ML estimates (not first-principles results):

| formula | method | ε$_{inf}$ |
|---|---|---|
| cubic double perovskite Sr$_2$InSbO$_6$ | ML-PBE0 | 3.61 |